All values below are estimates from a machine-learned model of what the named method would give, not calculations or measurements. Some random noise has been added.

The predicted association energy for neutral defects (> 0 is attractive) for Sr on Ga's site next to interstitial Li in zinc-blende GaP (F-43m), using ML-predicted DFT-HSE06, is about 2.59 eV.
For the O_i–V_Cd pair in zinc-blende CdTe, the binding energy (positive if they attract) (between neutral defects) at the ML-predicted DFT-HSE06 level of theory is 0.48 eV.
For reference, the ML-predicted DFT-HSE06 binding energy of the complex (neutral defects, energy cost of separating the pair) for the (Cl_Se–Na_W) defect complex in 2H-WSe2 is 2.3 eV.
What does ML-predicted DFT-HSE06 give for the defect-pair binding energy of the hafnium-on-W substitution in the first coordination shell of silicon occupying one Se site in monolayer WSe2 (remark: all defects neutral)? 0.05 eV.
This section concerns the Ge-Ba pair (Ge(Zr)–Ba(Zr)) in monoclinic zirconium oxide (P2₁/c, No. 14), whose binding energy of the complex for neutral pair from neutral constituents (> 0 is attractive) in ML-predicted DFT-HSE06 is 0.5 eV.
Question: For Ru on In's site next to interstitial Au in zinc-blende InP (F-43m), what is the binding energy Eb (energy cost of separating the pair) for neutral defects in ML-predicted DFT-HSE06? Answer: 0.42 eV.
The table lists the ML-predicted DFT-HSE06 binding energy Eb for neutral pair from neutral constituents (positive means attraction) for Br on As's site next to Zr on In's site in CuAu-I ordered InGaAs2 (an ordered alloy) as about 0.18 eV.
Applied to a hydrogen dopant on an oxygen site complexed with the chromium interstitial (H(O)–Crᵢ) in alpha-quartz silica, ML-predicted DFT-HSE06 gives the binding energy (positive if they attract) (between neutral defects) as about 2.6 eV.
[ML-predicted DFT-HSE06] The pairing energy (neutral pair from neutral constituents, positive = bound) for a vacancy of Zn next to interstitial Co in ZnTe (F-43m) is about 3.65 eV.
The ML-predicted DFT-HSE06 data give the binding energy (positive if they attract) (between neutral defects) for Sc at an interstitial site complexed with vanadium at an interstitial site in cubic Y2O3 (Ia-3) as 0.11 eV.
For a H-for-Se substitution neighboring a Ti interstitial in 2H-tungsten(IV) selenide, the association energy (neutral defects, > 0 is attractive) at the ML-predicted DFT-HSE06 level of theory is 2.1 eV.
If ML-predicted DFT-HSE06 is used for Ag_In-Mo_i in bixbyite In2O3 (Ia-3), the resulting E_bind for neutral defects (positive if bound) is about 3.9 eV.
In the ML-predicted DFT-HSE06 description of a fluorine-for-oxygen substitution complexed with a strontium-for-silicon substitution in alpha-quartz SiO2 (P3_221, trigonal), the binding energy (energy released on pairing) for neutral pair from neutral constituents is 7.23 eV.
[ML-predicted DFT-HSE06] The E_b (neutral pair from neutral constituents, isolated defects minus complex) for the germanium–titanium complex (Ge_{B}–Ti_{i}) in hexagonal boron nitride is 2.3 eV.
With ML-predicted DFT-HSE06, the binding energy (positive if they attract) (between neutral defects) for a Bi atom occupying a C lattice site next to an interstitial Sc atom in 3C-CSi is about 0.07 eV.
The ML-predicted DFT-HSE06 result for the binding energy (positive if they attract) (between neutral defects) of substitutional platinum on the aluminum site adjacent to substitutional bismuth on the oxygen site in θ-Al2O3 is about 1.8 eV.
Our ML-predicted DFT-HSE06 estimate of the complex binding energy (neutral pair from neutral constituents, > 0 is attractive) for a C interstitial defect adjacent to a Ru interstitial defect in cubic boron arsenide is about 2.3 eV.
